This document contains no calculations or measurements, only machine-learned estimates of what each named method would give. Some random noise has been added.

When a vacancy whose nearest neighbours include one C and three B in diamond-cubic germanium (remark: all defects neutral) is treated with ML-predicted HSE06 hybrid DFT, the overall binding energy is 0.6 eV.
The short answer is that the ML-predicted HSE06 hybrid DFT pairing energy (neutral pair from neutral constituents, energy cost of separating the pair) for O on Si's site next to Ta on Si's site in diamond cubic Si (Fd-3m) is about 2.27 eV.
ML-predicted HSE06 hybrid DFT predicts the total vacancy-dopant binding energy for a monovacancy with two C and two Al substituted in its first shell in silicon-I (remark: all defects neutral) to be 2.8 eV.
The value we adopt for the ML-predicted HSE06 hybrid DFT binding energy for neutral pair from neutral constituents (energy released on pairing) of Pd on a lattice site adjacent to Ag on a lattice site (PdSi–AgSi) in elemental silicon is 0.59 eV.
For the Eb (neutral defects, positive means attraction) of H on Ge's site next to interstitial Zn in diamond-cubic Ge (Fd-3m), ML-predicted HSE06 hybrid DFT yields 3.33 eV.
For the binding energy (positive means attraction) for neutral defects for a substitutional barium impurity complexed with a substitutional bromine impurity in diamond-cubic germanium, the ML-predicted HSE06 hybrid DFT value is 3.3 eV.
Q: What is the ML-predicted HSE06 hybrid DFT binding energy for neutral pair from neutral constituents (> 0 is attractive) for the Cr(i)–Ca(Si) complex in Si (silicon)? A: about 2.4 eV.
According to ML-predicted HSE06 hybrid DFT, the association energy (neutral pair from neutral constituents, > 0 is attractive) for the Ag_Si–Co_Si pair in elemental silicon (Si) equals 0.3 eV.
